Task: estimate the ML-r2SCANh result for V₂Be₂O₇ in P-1, no. 2.
Answer: electronic part of the relative permittivity (ε_el) 4.62

Task: estimate the ML-HSE06, on the structure from r2SCAN+U result for Na5Mg3La2O10 in P1.
Answer: electronic contribution to the relative permittivity at the HSE06 level 3.35

Q: What does ML-r2SCAN and r2SCAN+rVV10 give for Na4CdCl6 in R-3c?
A: The electronic part of the relative permittivity (ε_el) is 2.70.

Q: What does ML-HSE06, on the structure from r2SCAN+rVV10 give for CdSiSbP in I2₁2₁2₁, no. 24?
A: The electronic contribution to the relative permittivity at the HSE06 level is 11.4.

Task: estimate the ML-HSE06, on the structure from r2SCAN+U result for SrSi₂O₅ in Pmmn, no. 59.
Answer: electronic part of the relative permittivity (ε_el) 2.68

Q: What does ML-HSE06 hybrid DFT give for Li2BeZnAs2 in I-42d?
A: The electronic part of the relative permittivity (ε_el) is 9.0.

Task: estimate the ML-HSE06 hybrid DFT result for AgBaNaSiTe₄ in C2/m, no. 12.
Answer: electronic part of the relative permittivity (ε_el) 6.70

Q: What does ML-r2SCAN meta-GGA give for CsKAtPt₂BrO₁₂ in P-1, no. 2?
A: The electronic part of the relative permittivity (ε_el) is 4.46.

Task: estimate the ML-r2SCAN meta-GGA result for NpBaLiN₃ in C2/m, no. 12.
Answer: r2SCAN-calculated ε_inf 7.87

Task: estimate the ML-HSE06 hybrid DFT result for MgNiPdO4 in P2/m.
Answer: electronic part of the relative permittivity (ε_el) 5.40

Task: estimate the ML-r2SCAN meta-GGA result for Pb₂CaO₃ in Pnma, no. 62.
Answer: r2SCAN-calculated ε_inf 5.19

Task: estimate the ML-HSE06 hybrid DFT result for TaZrLiO₅ in C2/c, no. 15.
Answer: electronic part of the relative permittivity (ε_el) 3.82

Task: estimate the ML-r2SCAN meta-GGA result for ordered Ga₀.₆Al₀.₄N in Imm2, no. 44.
Answer: r2SCAN-calculated ε_inf 4.93

Task: estimate the ML-HSE06 hybrid DFT result for Cu₂Mn₂MgCa₃O₈ in P-1, no. 2.
Answer: electronic part of the relative permittivity (ε_el) 4.48

Q: What does ML-r2SCAN and r2SCAN+rVV10 give for TiZrSrBaS₈ in P-1, no. 2?
A: The electronic part of the relative permittivity (ε_el) is 6.71.

Task: estimate the ML-r2SCAN meta-GGA result for GdCrS4F in C2/m.
Answer: electronic part of the relative permittivity (ε_el) 7.61

Q: What does ML-r2SCAN meta-GGA give for Ba3Sr2Cl10 in R-3m?
A: The r2SCAN-calculated ε_inf is 2.88.

Task: estimate the ML-HSE06, on the structure from r2SCAN+U result for AgCoSe₂O₆ in P2₁/c, no. 14.
Answer: electronic part of the relative permittivity (ε_el) 4.53

Task: estimate the ML-HSE06 hybrid DFT result for MnKP₃O₉ in P-6c2, no. 188.
Answer: electronic part of the relative permittivity (ε_el) 2.37

Q: What does ML-r2SCAN meta-GGA give for Au₂P₂S₆ in C2/c, no. 15?
A: The r2SCAN-calculated ε_inf is 6.07.

Task: estimate the ML-r2SCAN and r2SCAN+rVV10 result for ordered Hg₀.₅Cd₀.₅Te in Pmc2₁, no. 26.
Answer: electronic part of the relative permittivity (ε_el) 9.9

Q: What does ML-r2SCAN meta-GGA give for BaGe₇N₁₀ in Pc, no. 7?
A: The r2SCAN-calculated ε_inf is 4.76.

Q: What does ML-r2SCAN and HSE06 give for CsTbO₃ in R-3c, no. 167?
A: The electronic part of the relative permittivity (ε_el) is 3.31.

Q: What does ML-r2SCAN and HSE06 give for CuAsF₇ in Imma, no. 74?
A: The electronic part of the relative permittivity (ε_el) is 1.98.